Surrogate-model predictions

SnO$_2$ (100)/CdAs$_2$O$_6$ (10-10) interface by estimated r2SCAN+rVV10 -> work of separation W$_{sep}$ 0.67 J/m2